Estimated by a model fitted to DFT

Crystal, Symmetry, System, Functional, Result
theta-Al2O3, -, nearest-neighbour configuration of the Ge-on-Al substitution and Be at an interstitial site, estimated HSE06, binding energy (positive if they attract) (between neutral defects) 1.35 eV
InGaZnO4, P2/m, "F on O's site next to Lu on Ga's site, an ordered alloy", ML-predicted HSE06, binding energy when E_F lies at the valence band's top 0.12 eV
"Hf0.5Zr0.5O2 in hafnia's polar orthorhombic form, with Hf and Zr in alternate (001) planes", -, Ga_O-S_O pair, ML-estimated HSE06, energy gain upon Ga_O(0) + S_O(0) → Ga_O–S_O(0) 1.06 eV
4H-SiC, P63mc, single Cr interstitial and one P atom in place of a host Si atom on neighbouring sites, ML-HSE06, complex binding energy with E_F at the conduction band's bottom 0.9 eV
monoclinic HfO2, -, Fe at an interstitial site in the first coordination shell of Zr occupying one Hf site, ML-HSE06, "complex binding energy, Zr_Hf(0) + Fe_i(-2) → Zr_Hf–Fe_i(-2) 0.28 eV"
A-La2O3, -, Mn on La's site next to S on O's site, ML-estimated HSE06, binding energy associated with Mn_La(-1) + S_O(0) → Mn_La–S_O(-1) 1.06 eV
monoclinic ZrO2, -, 1NN complex of a single Sc atom replacing Zr with Mn at a site normally held by Zr, surrogate HSE06, binding energy (positive if they attract) (between neutral defects) 0.8 eV
beta-Ga2O3, C2/m, 1NN complex of substitutional Nb on the Ga site with one N atom in an interstitial position, ML-estimated HSE06, fixed-charge binding energy (q = +3) -0.63 eV
β-Si3N4, -, Sr on Si's site next to interstitial C, estimated HSE06, "energy lowering upon pairing, Sr_Si(-2) + C_i(+1) → Sr_Si–C_i(-1) 2.35 eV"
bixbyite In2O3, Ia-3, complex of a single Ca atom replacing In and Ca occupying one In site at nearest-neighbour separation, ML-estimated HSE06, pair binding energy at total charge 0 0.9 eV
zinc-blende ZnS, -, interstitial Na with C at an interstitial site as its nearest neighbour, ML-HSE06, energy gain upon C_i(0) + Na_i(+1) → C_i–Na_i(+1) 0.43 eV
cubic GaSb, -, Hf at a site normally held by Ga and the C_i defect on neighbouring sites, surrogate HSE06, fixed-charge binding energy for Hf_Ga(+1) + C_i(0) → Hf_Ga–C_i(+1) 0.45 eV
2H-MoS2, P63/mmc, nearest-neighbour pair of the Be-on-Mo substitution and the Re_Mo substitutional defect, ML-HSE06, binding energy associated with Be_Mo(-2) + Re_Mo(0) → Be_Mo–Re_Mo(-2) 0.98 eV
rhombohedral perovskite LaAlO3, -, one Ga atom in place of a host La atom adjacent to the H_i defect, surrogate HSE06, fixed-charge binding energy (q = -1) 1.36 eV
bulk hexagonal BN, -, Zr at a B site beside a Se atom occupying a N site, ML-estimated HSE06, energy gain upon Se_N(0) + Zr_B(-1) → Se_N–Zr_B(-1) 2.02 eV
wurtzite GaN, -, Sc_Ga substitutional defect with one Y atom in place of a host Ga atom as its nearest neighbour, surrogate HSE06, binding energy for all-neutral constituents 0 eV
zinc-blende SiGe, F-43m, "Be_Si-In_Si complex, an ordered alloy", ML-HSE06, binding energy of the complex formed via Be_Si(-2) + In_Si(-1) + h⁺ → Be_Si–In_Si(-2) -0.14 eV
zinc-blende GaP, -, nearest-neighbor pair of a Cr_i interstitial and O at a P site, surrogate HSE06, "energy lowering upon pairing, O_P(0) + Cr_i(+1) → O_P–Cr_i(+1) 0.96 eV"
ZB GaAs, -, F_As substitution next to substitutional O on the As sublattice, ML-predicted HSE06, binding energy (positive if they attract) (F_As(0) + O_As(-1) → F_As–O_As(-1)) 0.91 eV
cuprite Cu2O, -, tantalum replacing a copper atom beside indium substituting for copper, surrogate HSE06, binding energy (positive if they attract) (In_Cu(+1) + Ta_Cu(+2) → In_Cu–Ta_Cu(+3)) -0.88 eV
cubic BAs, -, empty B lattice site with the Mn_B substitutional defect as its nearest neighbour, ML-estimated HSE06, binding energy of the -2 complex 0.72 eV
cubic Y2O3, Ia-3, nearest-neighbour pair of Li at a site normally held by Y and the N_O substitutional defect, ML-estimated HSE06, "binding energy, neutral complex from neutral partners 3.48 eV"
zircon-type ZrSiO4, -, one Y atom in place of a host Zr atom directly beside substitutional Ti on the Zr site, estimated HSE06, reaction energy gain for Ti_Zr(-1) + Y_Zr(-1) → Ti_Zr–Y_Zr(-2) -0.25 eV
silicon, -, complex of interstitial chromium and an iron interstitial, ML-HSE06, binding energy (positive if they attract) (between neutral defects) 0.56 eV